Estimates, from a fitted model

For each compound: ML-estimated Poisson's ratio; ML-estimated Debye temperature θ_D [K]; ML-estimated formation enthalpy [eV/atom]
Ag2S0.79Se0.21 = 0.41 156 -0.12
MnCrRh = 0.28 383 -0.20
ErMn = 0.25 233 -0.06
V5B6 = 0.17 1014 -0.85